# Machine-learning estimates for materials that may not exist

* monoclinic Ti2SbSe6 in C2/m: ML-r2SCAN+rVV10 plasma energy ħω_p 2.18 eV
* amorphous As11Ge9Sb8Se72: ML-DFT-r2SCAN (remark: a learned potential made the glass) dielectric constant κ (static) 11.3
* glassy Se-Ge-Si (26 at.% Ge and 18 at.% Si, balance Se): an ML model of a learned potential mass density ρ_m 3.89 g cm⁻³
* glassy boron silicon niobium calcium oxide (Si/(B+Si+Nb+Ca) = 0.3, Nb/(B+Si+Nb+Ca) = 0.26, Ca/(B+Si+Nb+Ca) = 0.06): ML-r2SCAN with HSE06's shift (remark: a learned potential made the glass; this method failed a lab check) predicted optical gap E_opt from Tauc extrapolation 4.69 eV
* Pt(001) coating on CoSi(110) (FeSi type): ML-r2SCAN+rVV10 (remark: this method failed a lab check) work of interfacial separation per unit area 4.27 J/m2
* TiSn2Ge2Rh4W7 in Cmcm: ML-DFT-r2SCAN compression modulus 231 GPa
* amorphous Ta14S44Se35Te7: ML-r2SCAN+rVV10 (remark: a learned potential made the glass) formation energy per atom -0.27 eV/atom
* (110) orthorhombic Na2MnAs2 surface in Ibam: an ML model of the study of adsorption in HSE06 (starting from r2SCAN's structures) adsorption energy E_ads of CO calculated with the HSE06 hybrid functional -0.33 eV
* hexagonal DyGaGe in P63/mmc: ML-DFT-r2SCAN electron-phonon resistivity at 300 K 37.2 uOhm cm
* monoclinic C9H16N2O6 in Cc: ML-r2SCAN+U+rVV10 and HSE06 electronic dielectric constant 2.47
* AlPd/amorphous HfO2 stack: ML-DFT-r2SCAN (remark: a learned potential made the glass; this method failed a lab check) eWF 3.86 eV
* amorphous Al54As46 oxynitride with 14% N: ML-DFT-r2SCAN (remark: a learned potential made the glass) predicted band gap including tail states 3.06 eV